Estimates for ideal, clean interfaces

* hexagonal NbN(10-10) deposited on orthorhombic AuSn4(001): ML-r2SCAN+rVV10 work per unit area to separate the interface into two free surfaces 0.86 J/m²
* P-3m1 Nd2O2Se(01-11) on P63mc AlN(10-10): ML-r2SCAN+rVV10 work per unit area to separate the interface into two free surfaces 1.44 J/m²
* orthorhombic Y3Ge5(010) deposited on hexagonal CdSe(11-20): ML-r2SCAN+rVV10 (remark: this method failed a lab check: work of separation) work per unit area to separate the interface into two free surfaces 0.98 J/m²
* Fm-3m TaN(100) on P4/nmm CaHI(001): ML-r2SCAN+rVV10 (remark: this method failed a lab check: work of separation) work per unit area to separate the interface into two free surfaces 0.43 J/m²
* rhombohedral SrNiF6(10-10) deposited on cubic CaO(100): ML-r2SCAN+rVV10 work per unit area to separate the interface into two free surfaces 0.85 J/m²
* tetragonal Ti2N(110) deposited on cubic ThN(111): ML-r2SCAN+rVV10 work per unit area to separate the interface into two free surfaces 3.04 J/m²
* tetragonal TiSb2(112) deposited on hexagonal NdGa2(0001): ML-r2SCAN+rVV10 work per unit area to separate the interface into two free surfaces 2.34 J/m²
* tetragonal TiGa3(112) deposited on hexagonal TaB2(10-11): ML-r2SCAN+rVV10 work per unit area to separate the interface into two free surfaces 2.45 J/m²
* rutile RuO2(110) deposited on cubic CuI(110): ML-r2SCAN+rVV10 (remark: this method failed a lab check: work of separation) work per unit area to separate the interface into two free surfaces 0.56 J/m²
* cubic K2Se(110) deposited on foordite SnNb2O6(100): ML-r2SCAN+rVV10 work per unit area to separate the interface into two free surfaces 0.8 J/m²
* Rh(111) in contact with BaO(110): ML-r2SCAN+rVV10 (remark: this method failed a lab check: a work of adhesion's change between two substrates) reversible work per unit area to separate the interface into two free surfaces 1.52 J/m²
* orthorhombic FeAl3Si2(100) deposited on cubic TiN(100): ML-r2SCAN+rVV10 work per unit area to separate the interface into two free surfaces 1.3 J/m²
* tetragonal Ca3BN3(110) deposited on cubic MgS(100): ML-r2SCAN+rVV10 work per unit area to separate the interface into two free surfaces 0.76 J/m²
* I41/amd YSi2(103) on Im-3m Ta(100): ML-r2SCAN+rVV10 work per unit area to separate the interface into two free surfaces 3.87 J/m²
* CsCl-type TmTl(100) deposited on tetragonal Ba2SnO4(001): ML-r2SCAN+rVV10 (remark: this method failed a lab check: work of separation) work per unit area to separate the interface into two free surfaces 1.46 J/m²
* Fm-3m Pd(110) on P43212 Cu2S(102): ML-r2SCAN+rVV10 (remark: this method failed a lab check: work of separation) work per unit area to separate the interface into two free surfaces 2.46 J/m²
* hexagonal MoC(10-10) deposited on fluorite-type NiSi2(110): ML-r2SCAN+rVV10 work per unit area to separate the interface into two free surfaces 3.29 J/m²
* D022 NbGa3(101) deposited on β′-NbRu(101): ML-r2SCAN+rVV10 work per unit area to separate the interface into two free surfaces 4.02 J/m²
* Pb(001) in contact with TiAl-terminated Ti3AlN(111): ML-r2SCAN+rVV10 (remark: this method has passed no lab check, and failed one on pairs that react) reversible work per unit area to separate the interface into two free surfaces 1.92 J/m²
* monoclinic CuNbO3(110) deposited on cubic InSb(110): ML-r2SCAN+rVV10 work per unit area to separate the interface into two free surfaces 0.65 J/m²
* cubic YN(100) deposited on cubic C(100): ML-r2SCAN+rVV10 work per unit area to separate the interface into two free surfaces 1.83 J/m²
* cubic SrPd2(110) deposited on fluorite ThO2(110): ML-r2SCAN+rVV10 (remark: this method failed a lab check: work of separation) work per unit area to separate the interface into two free surfaces 1.31 J/m²
* P63/mmc TaS2(0001) on Fd-3m Si(111): ML-r2SCAN+rVV10 (remark: this method failed a lab check: work of separation) work per unit area to separate the interface into two free surfaces 1.6 J/m²
* trigonal TiSe2(0001) deposited on tetragonal Hf3Te2(001): ML-r2SCAN+rVV10 work per unit area to separate the interface into two free surfaces 0.38 J/m²